Estimated by a model fitted to DFT

P-3m1 HfS2(0001) on Pnnm FeSe2(001) was studied in ML-estimated r2SCAN+rVV10, where its work of separation W_sep equals 0.35 J m⁻². Within ML-estimated r2SCAN+rVV10, VB (101) covered by Hf (0001) (remark: this method has passed no lab check, and failed one on pairs that react) is found to have a work of separation W_sep of 4.56 J m⁻². Within ML-estimated r2SCAN+rVV10, Pmn21 WTe2(001) on Pna21 ZnGeN2(010) (remark: this method failed a lab check: work of separation) is found to have a work of separation W_sep of 0.36 J m⁻². the tetragonal CaGeN2 (001)/tetragonal ZnGa2Se4 (100) interface was studied in ML-estimated r2SCAN+rVV10, where its work of separation W_sep equals 1.95 J m⁻². Fm-3m TiC(100) on Pnma CaH2(001) was studied in ML-estimated r2SCAN+rVV10 (remark: this method failed a lab check: work of separation), where its work of separation W_sep equals 1.02 J m⁻². Fm-3m Cu(100) on R-3m PtCoO2(01-12) was studied in ML-estimated r2SCAN+rVV10, where its work of separation W_sep equals 2.45 J m⁻². Within ML-estimated r2SCAN+rVV10, P63/mmc Mo2GaC(10-12) on P4/mmm NbRu(101) is found to have a work of separation W_sep of 4.45 J m⁻². Within ML-estimated r2SCAN+rVV10, the orthorhombic CoB (001)/hexagonal ThIr5 (11-21) interface is found to have a work of separation W_sep of 4.8 J m⁻². the tetragonal Zr2Ni (101)/trigonal Ti2O (0001) interface was studied in ML-estimated r2SCAN+rVV10, where its work of separation W_sep equals 3.9 J m⁻². the hexagonal Ta4AlC3 (0001)/cubic BaSe (100) interface was studied in ML-estimated r2SCAN+rVV10 (remark: this method failed a lab check: work of separation), where its work of separation W_sep equals 1.22 J m⁻². Within ML-estimated r2SCAN+rVV10, ZnTiO3 (0001) covered by Ce (111) (remark: this method failed a lab check: a work of adhesion's change between two substrates) is found to have a work of separation W_sep of 2.06 J m⁻². Within ML-estimated r2SCAN+rVV10, P4/mmm PdHg(110) on Pbam Ca2SnO4(010) (remark: this method failed a lab check: work of separation) is found to have a work of separation W_sep of 0.96 J m⁻². Within ML-estimated r2SCAN+rVV10, Pnma Bi2S3(100) on I-42d CuInS2(110) is found to have a work of separation W_sep of 0.44 J m⁻². Within ML-estimated r2SCAN+rVV10, the cubic Ir2P (100)/cubic VIr3 (100) interface is found to have a work of separation W_sep of 8.06 J m⁻². the orthorhombic Bi2S3 (100)/cubic AgI (110) interface was studied in ML-estimated r2SCAN+rVV10, where its work of separation W_sep equals 0.28 J m⁻². Within ML-estimated r2SCAN+rVV10, the monoclinic Te2O5 (001)/orthorhombic BaI2 (101) interface is found to have a work of separation W_sep of 0.59 J m⁻². Within ML-estimated r2SCAN+rVV10, the trigonal MgBr2 (0001)/rhombohedral KLaO2 (0001) interface is found to have a work of separation W_sep of 0.15 J m⁻². Within ML-estimated r2SCAN+rVV10, the cubic Cr (100)/orthorhombic SrN6 (011) interface (remark: this method failed a lab check: work of separation) is found to have a work of separation W_sep of 1.55 J m⁻². Within ML-estimated r2SCAN+rVV10, the hexagonal NbSi2 (10-10)/trigonal SiO2 (10-11) interface (remark: this method failed a lab check: work of separation) is found to have a work of separation W_sep of 2.47 J m⁻². Within ML-estimated r2SCAN+rVV10, the tetragonal SnO (001)/rhombohedral RbLuS2 (10-11) interface is found to have a work of separation W_sep of 0.2 J m⁻². Within ML-estimated r2SCAN+rVV10, the tetragonal BaTiO3 (100)/rhombohedral BiI3 (01-12) interface is found to have a work of separation W_sep of 0.42 J m⁻². Within ML-estimated r2SCAN+rVV10, the orthorhombic ZrSi2 (010)/cubic PtAl (100) interface is found to have a work of separation W_sep of 2.84 J m⁻². the hexagonal Ru (0001)/tetragonal K2UO4 (001) interface was studied in ML-estimated r2SCAN+rVV10 (remark: this method failed a lab check: work of separation), where its work of separation W_sep equals 0.51 J m⁻². Within ML-estimated r2SCAN+rVV10, the cubic NdZn (110)/monoclinic Pd5B2 (100) interface is found to have a work of separation W_sep of 3.11 J m⁻². the cubic CoGa (110)/cubic YAg (111) interface was studied in ML-estimated r2SCAN+rVV10, where its work of separation W_sep equals 2.52 J m⁻². Within ML-estimated r2SCAN+rVV10, the trigonal Ag2F (10-10)/hexagonal WN (10-10) interface is found to have a work of separation W_sep of 1.49 J m⁻². Within ML-estimated r2SCAN+rVV10, the cubic GaN (110)/tetragonal Ba2ZrO4 (001) interface is found to have a work of separation W_sep of 0.93 J m⁻². I4/m Nb5Se4(100) on Pm-3m CsCl(110) was studied in ML-estimated r2SCAN+rVV10 (remark: this method failed a lab check: work of separation), where its work of separation W_sep equals 0.17 J m⁻². Within ML-estimated r2SCAN+rVV10, the cubic PrPt2 (100)/hexagonal WS2 (0001) interface (remark: this method failed a lab check: work of separation) is found to have a work of separation W_sep of 0.97 J m⁻². the monoclinic MoO2 (010)/trigonal Ta2N (11-2-1) interface was studied in ML-estimated r2SCAN+rVV10, where its work of separation W_sep equals 3.06 J m⁻². Within ML-estimated r2SCAN+rVV10, P42/mnm Ti2N(110) on Fm-3m Rh2P(111) is found to have a work of separation W_sep of 4.44 J m⁻². Within ML-estimated r2SCAN+rVV10, the cubic LaMg2 (100)/tetragonal BiOI (001) interface (remark: this method failed a lab check: work of separation) is found to have a work of separation W_sep of 0.62 J m⁻².